Machine-learning estimates, not calculations

According to ML-estimated r2SCAN+rVV10, copper (001) on rock salt-type strontium oxide (001) (remark: this method failed a lab check: a work of adhesion's change between two substrates) has a work of separation of 0.98 J/m².
At the ML-estimated r2SCAN+rVV10 level, titanium disilicide (010) (Cmcm) deposited on cubic calcium oxide (100) (remark: this method failed a lab check: work of separation) shows a work of separation of 2.33 J/m².
At the ML-estimated r2SCAN+rVV10 level, cubic barium fluoride (111) deposited on orthorhombic thorium diselenide (001) shows a work of separation of 1.07 J/m².
According to ML-estimated r2SCAN+rVV10, Fm-3m Th(100) on P4/mmm MnPt(001) has a work of separation of 3.56 J/m².
According to ML-estimated r2SCAN+rVV10, cubic TiIr3 (100) deposited on MgCu2-type YPt2 (100) has a work of separation of 4.45 J/m².
At the ML-estimated r2SCAN+rVV10 level, face-centered cubic platinum (110) deposited on cubic YIr2 (110) shows a work of separation of 4.41 J/m².
According to ML-estimated r2SCAN+rVV10, tetragonal tantalum phosphide (103) deposited on face-centered cubic palladium (110) has a work of separation of 3.61 J/m².
At the ML-estimated r2SCAN+rVV10 level, body-centered cubic lithium (100) deposited on cubic strontium oxide (100) (remark: this method failed a lab check: work of separation) shows a work of separation of 1.05 J/m².
According to ML-estimated r2SCAN+rVV10, cubic lead fluoride (110) deposited on tetragonal barium titanate (110) has a work of separation of 0.86 J/m².
At the ML-estimated r2SCAN+rVV10 level, cubic tantalum nitride (100) deposited on cubic boron phosphide (100) (remark: this method failed a lab check: work of separation) shows a work of separation of 3.31 J/m².
At the ML-estimated r2SCAN+rVV10 level, trigonal magnesium antimonide (0001) deposited on cubic gallium arsenide (111)B shows a work of separation of 1.22 J/m².
According to ML-estimated r2SCAN+rVV10, Im-3m Nb(110) on I4122 CdAs2(110) (remark: this method failed a lab check: work of separation) has a work of separation of 2.49 J/m².
At the ML-estimated r2SCAN+rVV10 level, indium (101) on orthorhombic perovskite-type lanthanum indate (010) (remark: this method failed a lab check: a work of adhesion's change between two substrates) shows a work of separation of 1.96 J/m².
According to ML-estimated r2SCAN+rVV10, Pm-3m ScPd3(111) on P63/mmc Tb(0001) has a work of separation of 3.28 J/m².
At the ML-estimated r2SCAN+rVV10 level, face-centered cubic aluminum (111) deposited on cubic TmAu (111) shows a work of separation of 2.43 J/m².
At the ML-estimated r2SCAN+rVV10 level, monoclinic molybdenum dioxide (10-1) deposited on hexagonal BaAgSb (0001) (remark: this method failed a lab check: work of separation) shows a work of separation of 0.95 J/m².
At the ML-estimated r2SCAN+rVV10 level, delafossite PtCoO2 (0001) deposited on D0a Cu3Al (100) shows a work of separation of 5.35 J/m².
At the ML-estimated r2SCAN+rVV10 level, hexagonal yttrium diboride (10-11) deposited on tetragonal Pt3Ge (101) shows a work of separation of 3.38 J/m².
According to ML-estimated r2SCAN+rVV10, orthorhombic iridium monosilicide (011) deposited on hexagonal strontium (10-10) has a work of separation of 2.33 J/m².
At the ML-estimated r2SCAN+rVV10 level, body-centered cubic vanadium (100) deposited on cubic NbRuSb (100) (remark: this method failed a lab check: work of separation) shows a work of separation of 3.41 J/m².
According to ML-estimated r2SCAN+rVV10, monoclinic neodymium diselenide (100) deposited on cubic hafnium oxide (111) has a work of separation of 0.71 J/m².
According to ML-estimated r2SCAN+rVV10, cubic gallium arsenide (110) deposited on orthorhombic silver sulfate (011) has a work of separation of 1.1 J/m².
According to ML-estimated r2SCAN+rVV10, Ca(111) on W2B(101) (CuAl2 structure) (remark: this method has passed no lab check, and failed one on pairs that react) has a work of separation of 2.59 J/m².
At the ML-estimated r2SCAN+rVV10 level, strontium (111) on Si-terminated W5Si3-type pentamolybdenum trisilicide (110) (remark: this method has passed no lab check, and failed one on pairs that react) shows a work of separation of 1.81 J/m².
According to ML-estimated r2SCAN+rVV10, 1T-PtTe2 (0001) deposited on orthorhombic molybdenum digermanide (001) has a work of separation of 1.46 J/m².
According to ML-estimated r2SCAN+rVV10, hexagonal close-packed osmium (0001) deposited on WC-type zirconium monotelluride (11-20) has a work of separation of 2.92 J/m².
At the ML-estimated r2SCAN+rVV10 level, cubic Laves phase YRh2 (100) deposited on orthorhombic perovskite gadolinium orthogallate (100) (remark: this method failed a lab check: work of separation) shows a work of separation of 2.22 J/m².
At the ML-estimated r2SCAN+rVV10 level, rhombohedral Pt2Te3 (0001) deposited on trigonal SrMg2Sb2 (0001) (remark: this method failed a lab check: work of separation) shows a work of separation of 0.45 J/m².
According to ML-estimated r2SCAN+rVV10, thallium (0001) on Sr-terminated cubic perovskite-type SrVO3 (001) (remark: this method has passed no lab check, and failed one on pairs that react) has a work of separation of 0.62 J/m².
According to ML-estimated r2SCAN+rVV10, C49 zirconium disilicide (021) deposited on rhombohedral KSmS2 (0001) (remark: this method failed a lab check: work of separation) has a work of separation of 0.3 J/m².
According to ML-estimated r2SCAN+rVV10, hexagonal titanium diboride (10-11) deposited on hexagonal palladium monotelluride (10-10) has a work of separation of 1.69 J/m².
According to ML-estimated r2SCAN+rVV10, hexagonal zinc (0001) deposited on rhombohedral MgB9N (0001) (remark: this method failed a lab check: work of separation) has a work of separation of 1.95 J/m².